Surrogate-model predictions

With ML-predicted r2SCAN+rVV10, we obtain for I4/mmm Y2BiO2(001) on Fm-3m Pd(110) a work of separation per unit area of 3.62 J/m². Calculations on a defect chalcopyrite ZnIn2Se4 (100)/cubic InP (100) junction with ML-predicted r2SCAN+rVV10 yield a work of separation per unit area of 1.77 J/m². With ML-predicted r2SCAN+rVV10, we obtain for a tetragonal MgF2 (100)/orthorhombic RuGa2 (010) junction a work of separation per unit area of 0.37 J/m². With ML-predicted r2SCAN+rVV10, we obtain for a cubic antiperovskite K3OI (110)/rhombohedral LaAlO3 (10-14) junction a work of separation per unit area of 0.4 J/m². With ML-predicted r2SCAN+rVV10, we obtain for a tetragonal AlInAs2 (112) [zincblende (110)]/cubic ThO2 (110) junction a work of separation per unit area of 1.38 J/m². With ML-predicted r2SCAN+rVV10, we obtain for a tetragonal MoSi2 (110)/trigonal HfTe2 (0001) junction a work of separation per unit area of 0.83 J/m². Calculations on P4/nmm TaMoN(001) on Pmc21 AlGaN2(110) [wurtzite (10-10)] with ML-predicted r2SCAN+rVV10 (remark: this method failed a lab check: work of separation) yield a work of separation per unit area of 1.9 J/m². Calculations on a rhombohedral InSe (0001)/hexagonal SrIn2P2 (0001) junction with ML-predicted r2SCAN+rVV10 yield a work of separation per unit area of 0.71 J/m². With ML-predicted r2SCAN+rVV10, we obtain for a cubic KBr (100)/rhombohedral RbLaSe2 (10-14) junction a work of separation per unit area of 0.51 J/m². Calculations on a cubic CdTe (110)/antifluorite K2S (111) junction with ML-predicted r2SCAN+rVV10 yield a work of separation per unit area of 0.22 J/m². Calculations on a hexagonal MnAs (10-10)/Mn5Si3-type Ti5Si3 (10-11) junction with ML-predicted r2SCAN+rVV10 yield a work of separation per unit area of 2.66 J/m². With ML-predicted r2SCAN+rVV10, we obtain for a L12 NbRh3 (110)/tetragonal NbPd3 (112) junction a work of separation per unit area of 4.15 J/m². With ML-predicted r2SCAN+rVV10, we obtain for a tetragonal ZrAl3 (001)/cubic LaPd3 (110) junction a work of separation per unit area of 3.82 J/m². Calculations on a hexagonal WN (10-12)/tetragonal SrHCl (001) junction with ML-predicted r2SCAN+rVV10 (remark: this method failed a lab check: work of separation) yield a work of separation per unit area of 0.63 J/m². With ML-predicted r2SCAN+rVV10, we obtain for a cubic LaRu2 (111)/hexagonal LiO (0001) junction (remark: this method failed a lab check: work of separation) a work of separation per unit area of 5.54 J/m². Calculations on a face-centered cubic Pt (110)/hexagonal WS2 (0001) junction with ML-predicted r2SCAN+rVV10 (remark: this method failed a lab check: work of separation) yield a work of separation per unit area of 1.61 J/m².